Estimates from a network trained on simulations for known or invented materials (not calculations):

According to ML-r2SCAN+rVV10, Sr₂SnAsP (space group P2₁/m, no. 11) has a second-order elastic constant C12 of 28 GPa.
At the ML-DFT-r2SCAN level, MgCdGe₂As₄ (space group I4̄2m, no. 121) shows a second-order elastic constant C12 of 48 GPa.
According to ML-DFT-r2SCAN, Tb₂GeCo₆ (space group Pbam, no. 55) has a second-order elastic constant C12 of 97 GPa.
At the ML-DFT-r2SCAN level, CrMn2Ru9 (space group P4/mmm) shows a second-order elastic constant C12 of 174 GPa.
According to ML-DFT-r2SCAN, Sc₅IrRu₄ (space group P4/mmm, no. 123) has a second-order elastic constant C12 of 98 GPa.
At the ML-DFT-r2SCAN level, Ba₂Pd₅In₄ (space group Fmmm, no. 69) shows a second-order elastic constant C12 of 49 GPa.
At the ML-DFT-r2SCAN level, Ca₃PrIn₈Pt₁₂ (space group P1, no. 1) shows a second-order elastic constant C12 of 90 GPa.
At the ML-r2SCAN+rVV10 level, SnGeMo6S16 (space group Imm2) shows a second-order elastic constant C12 of 30 GPa.
According to ML-r2SCAN+U+rVV10 and HSE06, LiH4V(LiH3)O(PO4) (space group P21) has a second-order elastic constant C12 of 23 GPa.
At the ML-DFT-r2SCAN level, Pt2GaZn (space group P21/m) shows a second-order elastic constant C12 of 142 GPa.
According to ML-DFT-r2SCAN, RbGdMo₂O₈ (space group P3̄m1, no. 164) has a second-order elastic constant C12 of 29 GPa.
At the ML-DFT-r2SCAN level, Ra₃Sr₂Ag₂PbO₁₂ (space group I4/mcm, no. 140) shows a second-order elastic constant C12 of 62 GPa.